Y7Sb3C2 (space group Immm, #71)
functional: ML-r2SCAN
plasma frequency along the direction where it is highest: 2.97 eV

Sr2MgPAs (space group Cmc2_1, #36)
functional: ML-r2SCAN+rVV10 shifted to the HSE06 gap
predicted absorption onset energy minus bandgap: 0.287 eV